Estimated by a model fitted to DFT

monoclinic HfO2, Co interstitial in the +1 charge state / ML-r2SCAN / diffusion barrier: 2.97 eV
SnO in P4/nmm, Zr(i)^+3, tetragonal / estimated r2SCAN / migration barrier: 1.09 eV
cubic GaP, Br on P's site next to Mg on Ga's site / surrogate HSE06 (remark: shallow levels aren't counted) / +1/0 level relative to the VBM: 1.88 eV
SiC in P63mc, interstitial Mg diffusion, 4H, charge +2 / ML-predicted HSE06 / long-range migration barrier: 2.47 eV